Throughout this document, values are a machine-learned model's estimates of what the named functional would produce, not calculations or measurements. Some random noise has been added.

We report the estimated DFT (r2SCAN) solute segregation energy (energy with the dopant at its preferred interface site less that with it in the semiconductor) for phosphorus at a site normally held by Si at the plane of contact between Ti3Pd5 and Si(110) (remark: an idealized interface) as -0.80 eV.
The estimated hybrid DFT (HSE06) functional places the pair binding energy (> 0 is attractive) for neutral pair from neutral constituents for the Auᵢ–Mn_W pair in 2H-WS₂ (P6₃/mmc) at 1.0 eV.
With the estimated r2SCAN+rVV10 functional, the impurity-modified work of separation for the interface between Pd(001) and Y2O3(110) containing carbon at a coverage of 0.80 ML (remark: this method failed a lab check: a work of adhesion's change between two substrates) works out to 1.9 J/m².
Density functional theory with estimated DFT (r2SCAN) puts the segregation energy (energy change on moving the dopant from inside the semiconductor to its most stable interface site) for one arsenic atom in place of a host Si atom placed at the W5Si3 (W5Si3 type)-on-Si(111) interface (remark: an idealized interface) at -0.6 eV.
Result for the Nb(110)/Ta2B(101) interface with sulfur at a dose of 1.1e15 cm^-2 (remark: not checked against measurements), estimated DFT (r2SCAN) level, relaxed separation energy per unit area: 2.9 J/m².
At the estimated DFT (r2SCAN) level, the segregation energy (negative when the best interface site is more stable than a site inside the semiconductor) for the beryllium-on-Si substitution at an interface site in the V5Si3/SiGe(100) stack (remark: an idealized interface) is -1.32 eV.
The estimated DFT (r2SCAN) functional places the work of separation (relaxed separated slabs minus the joined interface, per unit area, with the impurity on its preferred side) for NiSi(111) coated with NiAl(110), with chlorine at a dose of 7.0e14 cm^-2 at the boundary (remark: not checked against measurements) at about 0.0 J/m².
System: the Ce(111)/ZrC(001) interface with 4.5e14 carbon atoms per square centimetre (remark: not checked against measurements); functional: estimated DFT (r2SCAN); relaxed separation work (lower of the values for leaving the impurity on the film or on the substrate): 2.4 J/m².
Note on a nearest-neighbor Ta(i)–v(Ge) pair in zincblende SiGe (#216, long-range-ordered alloy): binding energy (positive if they attract) (between neutral defects) with estimated hybrid DFT (HSE06) is 2.5 eV.
Modelling an interstitial scandium atom at the interface of Mo3Si on Si(111) (remark: an idealized interface) with estimated DFT (r2SCAN), one finds that the solute segregation energy (energy with the dopant at its preferred interface site less that with it in the semiconductor) is -1.7 eV.
The table lists the estimated DFT (r2SCAN) relaxed separation energy per unit area for the Sr(111)-on-Ta-terminated Ta2N(10-11) interface carrying 14.1 boron atoms per square nanometre (remark: not checked against measurements) as about 2.0 J/m².
Entry for As on Si's site next to Na on Ge's site in zinc-blende SiGe (F-43m, an ordered alloy): estimated hybrid DFT (HSE06) binding energy (positive if they attract) (between neutral defects) = about 2.33 eV.
For a nitrogen-on-germanium substitution adjacent to a niobium-on-germanium substitution in zinc blende Si0.5Ge0.5 (an ordered alloy), the E_b for neutral defects (isolated defects minus complex) at the estimated hybrid DFT (HSE06) level of theory is 1.0 eV.
Here the association energy for neutral pair from neutral constituents (isolated defects minus complex) for the complex formed by Au at an interstitial site and Ta on a lattice site in diamond-cubic Ge is given by estimated hybrid DFT (HSE06) as 2.54 eV.
The estimated hybrid DFT (HSE06) value of the E_b (neutral defects, positive if bound) for substitutional Sr next to a Zn interstitial defect (Sr(Ge)–Zn(i)) in α-Ge is 2.6 eV.
The value we adopt for the estimated r2SCAN+rVV10 relaxed interfacial work of separation of the interface between Na(110) and B-terminated ZrB2(0001) containing sulfur at a dose of 7.7e14 cm^-2 (remark: this method has passed no lab check, and failed one on pairs that react) is 0.7 J/m².
For reference, the estimated hybrid DFT (HSE06) binding energy Eb for neutral pair from neutral constituents (positive = bound) for the Ba-Zr pair (Ba_Si–Zr_i) in diamond cubic silicon is 2.71 eV.
